A fitted model's guesses (not calculations).

AlxGa1−xSb (x = 0.6875)/AlAs1−xSbx (x = 0.6875), coherently strained to (001)-oriented InP by ML-HSE06 with spin–orbit coupling (remark: this method failed a lab check) → electron barrier from the first layer into the second -0.03 eV
InxAl1−xAs (x = 0.8125)/In0.4375Al0.5625As0.9375Sb0.0625, coherently strained to (001)-oriented GaSb by ML-HSE06 with spin–orbit coupling (remark: this method failed a lab check) → electron barrier from the first layer into the second 0.42 eV
In0.0625Al0.0625Ga0.875P/AlAs1−xPx (x = 0.125), coherently strained to (001)-oriented Ge by ML-HSE06 with spin–orbit coupling (remark: this method failed a lab check) → electron barrier from the first layer into the second 0.02 eV
In0.1875Al0.375Ga0.4375As/In0.5625Al0.4375P on InP(001) by ML-HSE06 with spin–orbit coupling (remark: this method failed a lab check) → electron barrier from the first layer into the second 0.20 eV
In0.8125Ga0.1875As0.8125P0.1875/MgS, coherently strained to (001)-oriented In0.25Ga0.75Sb by ML-HSE06 with spin–orbit coupling (remark: this method failed a lab check) → electron barrier from the first layer into the second 1.33 eV
Zn0.375Cd0.625Se/In0.5625Al0.4375As on AlAs0.9375Sb0.0625(001) by ML-HSE06 with spin–orbit coupling (remark: this method failed a lab check) → electron barrier from the first layer into the second 0.45 eV
GaAs/Al0.625Ga0.375P0.75Sb0.25, coherently strained to (110)-oriented GaAs0.8125P0.1875 by ML-HSE06 with spin–orbit coupling (remark: this method failed a lab check) → electron barrier from the first layer into the second -0.06 eV
Cd0.625Mg0.375S0.5625Te0.4375/InxAl1−xSb (x = 0.0625), coherently strained to (110)-oriented InAs0.6875P0.3125 by ML-HSE06 with spin–orbit coupling (remark: this method failed a lab check) → electron barrier from the first layer into the second 0.60 eV
InAs1−xPx (x = 0.375)/AlAs, coherently strained to (001)-oriented InP by ML-HSE06 with spin–orbit coupling (remark: this method failed a lab check) → electron barrier from the first layer into the second 0.62 eV
In0.125Al0.75Ga0.125N/Al0.75Ga0.25N on GaN(0001) by ML-HSE06 with spin–orbit coupling (remark: this method failed a lab check) → electron barrier from the first layer into the second 0.45 eV
GaAs/In0.25Ga0.75As0.75Sb0.25 on Si0.3125Ge0.6875(001) by ML-HSE06 with spin–orbit coupling (remark: this method failed a lab check) → electron barrier from the first layer into the second -0.16 eV
AlAs0.6875Sb0.3125/AlAs0.875P0.125 on GaAs(001) by ML-HSE06 with spin–orbit coupling (remark: this method failed a lab check) → electron barrier from the first layer into the second -0.01 eV